Estimates for ideal, clean interfaces

Task: estimate the ML-estimated r²SCAN+rVV10 result for Ce(001) on YTaO4(−111) (M′-fergusonite structure) (remark: this method failed a lab check: a work of adhesion's change between two substrates).
Answer: work of separation 1.47 J/m2

Q: What does ML-estimated r²SCAN+rVV10 give for I4/mmm Pt2Si(112) on P63/m Ti3Se4(10-10)?
A: The work of separation is 1.75 J/m2.

Task: estimate the ML-estimated r²SCAN+rVV10 result for fcc Co(100) on a rhombohedral InF3(01-12) substrate (remark: this method failed a lab check: work of separation).
Answer: work of separation 0.99 J/m2

Q: What does ML-estimated r²SCAN+rVV10 give for Fm-3m Co(100) on Immm K2PtS2(001) (remark: this method failed a lab check: work of separation)?
A: The work of separation is 0.38 J/m2.

Task: estimate the ML-estimated r²SCAN+rVV10 result for tetragonal Sn(110) on a hexagonal CaAgP(10-10) substrate (remark: this method failed a lab check: work of separation).
Answer: work of separation 1.46 J/m2

Task: estimate the ML-estimated r²SCAN+rVV10 result for fcc Pt(111) on an orthorhombic BaBr2(001) substrate (remark: this method failed a lab check: work of separation).
Answer: work of separation 0.82 J/m2

Q: What does ML-estimated r²SCAN+rVV10 give for Fm-3m ScB12(100) on I41/a AgTcO4(001) (remark: this method failed a lab check: work of separation)?
A: The work of separation is 2.61 J/m2.

Task: estimate the ML-estimated r²SCAN+rVV10 result for bcc V(100) on a trigonal Ag2BaS2(10-11) substrate (remark: this method failed a lab check: work of separation).
Answer: work of separation 2.15 J/m2

Task: estimate the ML-estimated r²SCAN+rVV10 result for P-421c Pd4S(001) on Fm-3m Ir(111).
Answer: work of separation 3.78 J/m2

Task: estimate the ML-estimated r²SCAN+rVV10 result for cubic HfC(100) on a monazite NdPO4(010) substrate (remark: this method failed a lab check: work of separation).
Answer: work of separation 0.84 J/m2

Task: estimate the ML-estimated r²SCAN+rVV10 result for orthorhombic YBO3(100) on an orthorhombic RuSb2(110) substrate.
Answer: work of separation 0.76 J/m2

Q: What does ML-estimated r²SCAN+rVV10 give for tetragonal Mo3B2(201) on a chalcopyrite CuInTe2(110) substrate (remark: this method failed a lab check: work of separation)?
A: The work of separation is 2.02 J/m2.

Task: estimate the ML-estimated r²SCAN+rVV10 result for R-3m B(01-12) on Fm-3m YN(100).
Answer: work of separation 2.72 J/m2

Task: estimate the ML-estimated r²SCAN+rVV10 result for Im-3m Li(110) on Pnma Ca2Si(100) (remark: this method failed a lab check: work of separation).
Answer: work of separation 0.99 J/m2

Q: What does ML-estimated r²SCAN+rVV10 give for α-NdB3O6(10-1) on a rhombohedral NaLuS2(10-14) substrate?
A: The work of separation is 0.68 J/m2.

Task: estimate the ML-estimated r²SCAN+rVV10 result for cubic PbS(100) on a cubic GaSb(100) substrate.
Answer: work of separation 0.72 J/m2

Q: What does ML-estimated r²SCAN+rVV10 give for zircon-type ZrSiO4(110) on a PbFCl-type NdOCl(001) substrate?
A: The work of separation is 0.54 J/m2.

Task: estimate the ML-estimated r²SCAN+rVV10 result for tetragonal HfH2(101) on a D022 NbGa3(001) substrate.
Answer: work of separation 2.61 J/m2

Task: estimate the ML-estimated r²SCAN+rVV10 result for orthorhombic ScGe(001) on a trigonal Co2AlSi2(0001) substrate.
Answer: work of separation 2.47 J/m2

Task: estimate the ML-estimated r²SCAN+rVV10 result for hexagonal Re(10-10) on a CrB-type TaB(111) substrate.
Answer: work of separation 5.42 J/m2

Q: What does ML-estimated r²SCAN+rVV10 give for Fd-3m YPt2(110) on F-43m GaSb(110) (remark: this method failed a lab check: work of separation)?
A: The work of separation is 2.05 J/m2.

Task: estimate the ML-estimated r²SCAN+rVV10 result for monoclinic Ta2Te3(20-1) on a tetragonal Zr3GeO8(101) substrate (remark: this method failed a lab check: work of separation).
Answer: work of separation 0.41 J/m2

Q: What does ML-estimated r²SCAN+rVV10 give for C2/c LaNbO4(22-1) on P-3m1 MgBr2(0001)?
A: The work of separation is 0.32 J/m2.

Q: What does ML-estimated r²SCAN+rVV10 give for Cmcm CaAg(001) on Fm-3m Ag(100)?
A: The work of separation is 1.95 J/m2.